Surrogate-model predictions

Task: estimate the ML-r²SCAN+rVV10 result for the ZrH$_{2}$ (101)/PtGe (011) interface.
Answer: work of separation 2.25 J/m²

Task: estimate the ML-r²SCAN+rVV10 result for the Pd$_{3}$Sn (110)/NiSi (001) interface.
Answer: work of separation 3.63 J/m²

Q: What does ML-r²SCAN+rVV10 give for Pnma SrNbO3(010) on Pnma Cr3C2(100)?
A: The work of separation is 3.18 J/m².

Q: What does ML-r²SCAN+rVV10 give for Pm-3m AuZn(100) on Pmn21 WTe2(001)?
A: The work of separation is 0.88 J/m².

Q: What does ML-r²SCAN+rVV10 give for the MnAs (10$\bar{1}$0)/TbAs (100) interface?
A: The work of separation is 1.23 J/m².

Task: estimate the ML-r²SCAN+rVV10 result for Sc(0001) on ZnTiO3(0001) (ilmenite structure) (remark: this method failed a lab check: a work of adhesion's change between two substrates).
Answer: work of separation 3.6 J/m²

Q: What does ML-r²SCAN+rVV10 give for Sr (001) on a LiYF$_{4}$ (112) substrate (remark: this method failed a lab check: a work of adhesion's change between two substrates)?
A: The work of separation is 0.46 J/m².

Q: What does ML-r²SCAN+rVV10 give for the TiRu (110)/Ba$_{2}$Bi$_{2}$O$_{5}$ (011) interface (remark: this method failed a lab check: work of separation)?
A: The work of separation is 2.32 J/m².